Machine-learning estimates, not calculations

Crystal  Theory  Remark  Work of separation [J/m²]
cubic MgAl2O4(111) with a rhombohedral RbErO2(0001) overlayer  ML-predicted r2SCAN+rVV10  -  1.02
Sr(001) on HfO2(100) (polar orthorhombic hafnia structure)  ML-predicted r2SCAN+rVV10  this method failed a lab check: a work of adhesion's change between two substrates  1.36
hexagonal AlN(10-10) with a rhombohedral RbDyS2(10-11) overlayer  ML-predicted r2SCAN+rVV10  -  0.84
rhombohedral Sb(0001) with a hexagonal BaAg5(10-10) overlayer  ML-predicted r2SCAN+rVV10  -  0.94
P63/mcm Hf5Si3(10-10) on Fm-3m Cu(100)  ML-predicted r2SCAN+rVV10  -  3.72
tetragonal W5Si3(101) with a tetragonal Sn(110) overlayer  ML-predicted r2SCAN+rVV10  -  2.31
rhombohedral MgCN2(01-12) with a cubic Co2MnGa(100) overlayer  ML-predicted r2SCAN+rVV10  this method failed a lab check: work of separation  0.91
tetragonal Ba4As2O(101) with a CrB-type TaB(010) overlayer  ML-predicted r2SCAN+rVV10  this method failed a lab check: work of separation  1.52
P63/mmc BN(0001) on Pnnm RuSb2(010)  ML-predicted r2SCAN+rVV10  -  0.35
orthorhombic GdAlO3(001) with a tetragonal CuGaS2(110) overlayer  ML-predicted r2SCAN+rVV10  -  1.44
cubic Cu3Au(111) with a cubic HfRu(110) overlayer  ML-predicted r2SCAN+rVV10  -  3.78
cubic Rb2PtCl6(111) with a cubic BaNbO3(111) overlayer  ML-predicted r2SCAN+rVV10  this method failed a lab check: work of separation  1.66
hexagonal MoC(11-20) with a cubic YZn(100) overlayer  ML-predicted r2SCAN+rVV10  -  3.41
trigonal SrMg2As2(0001) with a WC-type MoP(10-10) overlayer  ML-predicted r2SCAN+rVV10  this method failed a lab check: work of separation  1.13
orthorhombic YGe(010) with a L12 Ni3Si(111) overlayer  ML-predicted r2SCAN+rVV10  -  3.04
cubic PtSn2(111) with a tetragonal WSi2(101) overlayer  ML-predicted r2SCAN+rVV10  -  1.44